# Machine-learning estimates for possibly hypothetical materials (not simulated directly)

According to ML-r2SCAN+rVV10, Ag1 Ba2 N1 Ru1 in P4/mmm has a heat of formation with spin-orbit effects included of -0.42 eV per atom.